A neutral O monovacancy (VO) in Ir4Mo2O13 (iridium molybdenum oxide) [No. 12] was studied in ML-r²SCAN+U, where its change of the net moment by a vacancy equals 0.010 μB.
Within ML-r²SCAN, CaB5O7Cl3 [No. 36] is found to have a largest longitudinal g of 91 mV m/N.
the Ca-Au-Zn compound Ca2Au3Zn [No. 8] was studied in ML-r²SCAN, where its elastic constant (C12) equals 56 GPa.
Within ML-r²SCAN+U, Lu2TiZnNi3O12 [No. 143] is found to have a hole density of states mass of 9.1 m_e.
Within ML-r²SCAN, the Hf-Au-Pt compound Hf3Au3Pt8 [No. 71] is found to have an interband ε2 (1 eV) of 35.9.
Within ML-r²SCAN+rVV10, Mg3CdTe4 [Pmn21] is found to have an elastic constant (C13) of 27 GPa.
Bi3SbTe3 [No. 11] was studied in ML-r²SCAN+rVV10, where its transverse sound speed equals 1.50 km/s.
Cr2MoF8 (chromium molybdenum fluoride) [No. 2] was studied in ML-r²SCAN+U, where its distance to the next conduction band of its spin equals 0.33 eV.
HfZrCoCuSb2 [No. 99] was studied in ML-r²SCAN, where its interband ε2 (3 eV) equals 15.8.
LiTlHSbO3 [No. 5] was studied in ML-r²SCAN+rVV10, where its vibrational free energy (50 K) equals 88.1 meV/atom.
Within ML-r²SCAN, Y3MgPd3 [Cmcm] is found to have a density of 6.49 g/cm³.
Sr(111) deposited on LiF(110) was studied in ML-r²SCAN+rVV10, where its spacing equals 2.47 Å.
Within ML-r²SCAN, the La-Mg-Pt-Au compound LaMg2PtAu [No. 88] is found to have a cohesive energy of 4.11 eV/atom.
Sr3Ti9Ga9Pd4Pt3 [Immm] was studied in ML-r²SCAN, where its least unscreened plasma energy over polarisations equals 0.83 eV.
Within ML-r²SCAN, NbNiSb [F-43m] is found to have an electronic polarisability of 12.8 Å³ per formula unit.
K3Li2B3O8 [Cmcm] was studied in ML-r²SCAN, where its highest longitudinal phonon frequency at gamma equals 1458 cm-1.
Within ML-r²SCAN+U+rVV10 and HSE06, SnF4 [P21/c] is found to have a strongest infrared line of 555 cm-1.
Within ML-r²SCAN+U and HSE06, Mn2Fe3GeF19 [No. 186] is found to have an ionic permittivity of 4.03.
Within ML-r²SCAN+rVV10 shifted to the HSE06 gap, P15H14Cl2O4 [No. 2] is found to have an onset of direct absorption at 1 per μm of 3.12 eV.
Within ML-r²SCAN, the Mn-Ni-Os compound MnNi6Os [No. 123] is found to have a lowest plasma frequency of 4.03 eV.
amorphous (K2O)0.352(SiO2)0.592(P2O5)0.056 was studied in ML-r²SCAN+rVV10 (remark: a learned potential made the glass), where its mean coordination of the cations equals 5.20.
Au2SiSb [No. 166] was studied in ML-r²SCAN, where its cohesive energy with spin-orbit coupling equals 3.46 eV/atom.
Within ML-r²SCAN, hexagonal perovskite Ba5Ta4O15 is found to have a hole mass (along c) of 9.6 m_e.
Within ML-r²SCAN+rVV10, Pt(001) deposited on C-terminated W2C(110) (remark: this method failed a lab check) is found to have a work of adhesion (at most twice the metal's surface energy) of 3.92 J/m².